Calculated results with some random noise added

Compound & Space group & Case & Functional & Remark & Result \\
\hline
beta-Ga₂O₃ & C2/m & zinc-on-gallium substitution adjacent to a hafnium-on-gallium substitution & approximate HSE06 & - & (+/0) charge transition level above the VBM 0.51 eV \\
HfSiO4 & I41/amd & Ti on Hf's site next to a vacancy of O & approximate HSE06 & - & (−/2−) charge transition level above the VBM 5.92 eV \\
monoclinic O₂Zr & P2₁/c & strontium-on-zirconium substitution adjacent to a nitrogen-on-oxygen substitution & approximate HSE06 & - & (−/3−) charge transition level above the VBM 2.55 eV \\
low quartz (O₂Si) & - & oxygen divacancy & approximate HSE06 & v_O–v_O(+2) may not be converged & (2+/0) charge transition level above the VBM 2.95 eV \\
AlN & - & sulfur-on-nitrogen substitution adjacent to a calcium-on-aluminum substitution & approximate HSE06 & - & (+/0) charge transition level above the VBM 0.62 eV \\
monoclinic HfO₂ & P2₁/c & oxygen vacancy defect adjacent to a silicon-on-hafnium substitution & approximate HSE06 & - & (2+/0) charge transition level above the VBM 4.09 eV \\
4H-CSi & - & germanium-on-silicon substitution adjacent to an aluminum-on-silicon substitution & approximate HSE06 & - & (0/−) charge transition level above the VBM 0.28 eV \\
HfZrO4 & Pc & C on O's site, an ordered alloy & approximate HSE06 & - & (2+/2−) charge transition level above the VBM 2.81 eV \\
bixbyite In2O3 & Ia-3 & Mo on In's site next to Sn on In's site & approximate HSE06 & - & (3+/2+) charge transition level above the VBM 1.74 eV \\
GaInO₄Zn & P2/m & gallium vacancy defect adjacent to a tungsten-on-indium substitution, ordered alloy & approximate HSE06 & W_In–v_Ga(0) can rearrange into a lower defect; W_In–v_Ga can rearrange into a lower defect & (0/−) charge transition level above the VBM 3.27 eV \\
cubic diamond (C) & - & interstitial hydrogen adjacent to nitrogen at a substitutional site & approximate HSE06 & - & (+/0) charge transition level above the VBM 1.18 eV \\
MgO & Fm-3m & B on Mg's site next to B on Mg's site & approximate HSE06 & - & (2+/0) charge transition level above the VBM 3.8 eV \\
alpha-Al2O3 & R-3c & C on Al's site next to Zr on Al's site & approximate HSE06 & C_Al–Zr_Al(0) has rearranged away from the named sites & (2+/0) charge transition level above the VBM 3.61 eV \\
Si & - & interstitial carbon adjacent to bismuth at a substitutional site & approximate HSE06 & the host may rearrange around Bi_Si–C_i(0) & (+/0) charge transition level above the VBM 0.52 eV \\
GaP & - & gallium vacancy defect adjacent to a tellurium-on-phosphorus substitution & approximate HSE06 & - & (−/2−) charge transition level above the VBM 0.44 eV \\
hexagonal La2O3 & P-3m1 & Hf on La's site next to interstitial O & approximate HSE06 & - & (+/−) charge transition level above the VBM 2.2 eV \\
GaN & - & scandium-on-gallium substitution adjacent to a carbon-on-gallium substitution & approximate HSE06 & - & (2+/+) charge transition level above the VBM -0.04 eV \\
cubic O₃Y₂ & Ia-3 & aluminum-on-yttrium substitution adjacent to an aluminum-on-yttrium substitution & approximate HSE06 & - & (0/−) charge transition level above the VBM 5.6 eV \\
beta-N₄Si₃ & P6₃/m & phosphorus-on-silicon substitution adjacent to a carbon-on-silicon substitution & approximate HSE06 & C_Si–P_Si(-5) can rearrange into a lower defect; C_Si–P_Si(-5) has rearranged away from the named sites; the host may rearrange around C_Si–P_Si(-5); C_Si–P_Si(-5) may not be converged; some electrons of C_Si–P_Si(-5) may be the host's own & (3−/5−) charge transition level above the VBM 5.38 eV \\
tetragonal rutile O₂Sn & - & nitrogen-on-oxygen substitution adjacent to a nitrogen-on-oxygen substitution & approximate HSE06 & - & (−/2−) charge transition level above the VBM 2.61 eV \\
alpha-OSn & - & oxygen vacancy defect adjacent to a sodium-on-tin substitution & approximate HSE06 & at or just beyond a band edge in HSE06 & (+/−) charge transition level above the VBM 1 eV \\
rutile GeO₂ & - & silicon-on-germanium substitution adjacent to a nitrogen-on-oxygen substitution & approximate HSE06 & N_O–Si_Ge(+5) may not be converged; N_O–Si_Ge(+4) has rearranged away from the named sites & (5+/4+) charge transition level above the VBM 0.65 eV \\
2H-S₂W & P6₃/mmc & tungsten vacancy defect & approximate HSE06 & v_W(-3) may not be converged & (2−/3−) charge transition level above the VBM 1.71 eV \\
InP & - & phosphorus-on-indium antisite adjacent to an oxygen-on-phosphorus substitution & approximate HSE06 & - & (3+/+) charge transition level above the VBM 0.21 eV \\